Every entry in this file is a machine-learned estimate of what the listed functional would return, not a calculated or measured result. Some random noise has been added.

At the ML-estimated hybrid DFT (HSE06) level, the pairing energy (neutral pair from neutral constituents, positive = bound) for Pt on Si's site next to Sb on Ge's site in zinc-blende SiGe (F-43m, an ordered alloy) is 1.5 eV.
Q: What is the ML-estimated hybrid DFT (HSE06) binding energy (positive if they attract) (between neutral defects) for the Mo-Ru pair (Mo_Al–Ru_Al) in alpha-aluminium oxide? A: 2.4 eV.
In the case of Na on Ge's site next to interstitial Au in zinc-blende SiGe (F-43m, an ordered alloy), the binding energy (positive if they attract) (between neutral defects) from ML-estimated hybrid DFT (HSE06) is 3.75 eV.
According to ML-estimated hybrid DFT (HSE06), the binding energy (energy cost of separating the pair) for neutral defects for chromium replacing aluminum neighboring a chromium interstitial in wurtzite AlN equals 1.9 eV.
ML-estimated DFT (r2SCAN) | Ti (hcp) on Ge(110) with the Na interstitial at the interface (remark: an idealized interface) | segregation energy (final minus initial energy as the dopant leaves the semiconductor interior for the best interface site) | -1.27 eV
With the ML-estimated DFT (r2SCAN) functional, the relaxed work of separation for a layer of Sn(100) on a substrate of HfO$_2$(001) (baddeleyite structure) with 1.1e15 O atoms per square centimetre sandwiched between them (remark: not checked against measurements) works out to 1.06 J/m2.
For the Cr_i defect at an interface site in the YPt$_2$/Si(001) stack (remark: an idealized interface), ML-estimated DFT (r2SCAN) gives the energy of segregation (dopant at the optimal interface site minus dopant in the semiconductor) as -1.6 eV.
The ML-estimated hybrid DFT (HSE06) result for the pair binding energy (positive if bound) for neutral pair from neutral constituents of the (Mg(Si) + Ca(Si)) complex in zinc-blende GeSi (an ordered alloy) is 0.64 eV.
The value we adopt for the ML-estimated r2SCAN+rVV10 relaxed adhesion energy (work per area to split the interface, minimized over which surface keeps the impurity) of K(110) on TiAl-ended Ti$_3$AlC(001) (antiperovskite structure) with Mn at 2.14 monolayer coverage where the two meet (remark: this method has passed no lab check, and failed one on pairs that react) is about 1.01 J/m2.
ML-estimated DFT (r2SCAN) predicts the relaxed separation work for a layer of Bi(0001) on a substrate of W-ended W$_2$B(001) (CuAl2 structure) with a sheet density of 1.3e15 H atoms per cm² sandwiched between them (remark: not checked against measurements) to be 0.5 J/m2.
With exchange and correlation described by ML-estimated hybrid DFT (HSE06), the binding energy (positive if they attract) (between neutral defects) for the Zr_Ge-Y_Ge complex in diamond-cubic germanium (Fd-3m) is 2.7 eV.
According to ML-estimated DFT (r2SCAN), the interfacial work of separation (both surfaces relaxed, impurity retained by the one that binds it more strongly) for the Ta(110)/Al-ended Ti$_2$AlN(0001) (211 MAX structure) boundary decorated with 2.6e14 atoms/cm² of O (remark: not checked against measurements) equals about 2.6 J/m2.
In this work, the segregation energy (negative when the best interface site is more stable than a site inside the semiconductor) for interstitial Al at an interface site in the Ni$_2$Si (Co2Si type)/SiGe(110) stack (remark: an idealized interface) at the ML-estimated DFT (r2SCAN) level is -3.0 eV.
The work of separation obtained with ML-estimated r2SCAN+rVV10 for Cr(110) on La$_2$O$_3$(0001) (A-type sesquioxide structure) with 14.0 atoms of S per square nanometre trapped beneath the film (remark: this method failed a lab check: a work of adhesion's change between two substrates) is about 0.6 J/m2.
The work of separation (relaxed separated slabs minus the joined interface, per unit area, with the impurity on its preferred side) obtained with ML-estimated DFT (r2SCAN) for an overlayer of Ni(111) on Al$_2$O$_3$(100) (β-gallia structure) with Cl at 10.2 atoms per nm² at the buried interface (remark: not checked against measurements) is 0.16 J/m2.
